Machine-learning estimates, not calculations

compound	system	theory	remark	ε(+1/0) above the valence band maximum [eV]
α-GaN	complex of one Cd atom in place of a host Ga atom and Co at an interstitial site at nearest-neighbour separation	ML-HSE06	shallow levels aren't counted	1.91